Approximate values from a learned model

ML-r²SCAN predicts that Zr6NiAl in I4/mmm has a ħω_p of 3.0 eV.